MnNaO₄ in Cmcm / ML-DFT (r2SCAN) / vib. free energy (1000 K): -249 meV per atom
Fe₃O₁₅Sn₄Zr₃ in Pn-3 / ML-DFT (r2SCAN) / vib. free energy (1000 K): -248 meV per atom
Ba2Sc2Nb4MoO17 in P21 / ML-DFT (r2SCAN) / vib. free energy (1000 K): -225 meV per atom
Mn₃P₆V₂₀ in Fm-3m / ML-DFT (r2SCAN) / vib. free energy (1000 K): -270 meV per atom
Li₆NpO₉V in C2 / ML-DFT (r2SCAN) / vib. free energy (1000 K): -197 meV per atom
FNdO in Pnma / ML-DFT (r2SCAN) / vib. free energy (1000 K): -291 meV per atom
Bi₃Sb₂Se₅ in P3₁ / ML-DFT (r2SCAN) / vib. free energy (1000 K): -546 meV per atom
MgO₁₂Sr₄Y₃ in R32 / ML-DFT (r2SCAN) / vib. free energy (1000 K): -289 meV per atom
AlGeNdO₆Sr in C2/c / ML-DFT (r2SCAN) / vib. free energy (1000 K): -207 meV per atom
GeNSr₃ in Pm-3m / ML-DFT (r2SCAN) / vib. free energy (1000 K): -458 meV per atom
O₂Pd in R3m / ML-r2SCAN+U+rVV10 / vib. free energy (1000 K): -159 meV per atom
CrB-type BTa / ML-DFT (r2SCAN) / vib. free energy (1000 K): -203 meV per atom
Ag₂GeSe₂Te₂Zn in C2 / ML-r2SCAN+rVV10 / vib. free energy (1000 K): -504 meV per atom
Tl2RuCl4F2 in P-3m1 / ML-r2SCAN+rVV10 / vib. free energy (1000 K): -458 meV per atom
Lu₄O₉Sr₃ in R3 / ML-DFT (r2SCAN) / vib. free energy (1000 K): -291 meV per atom
Fe₂Ga₃Sn₆ in Cmc2₁ / ML-DFT (r2SCAN) / vib. free energy (1000 K): -473 meV per atom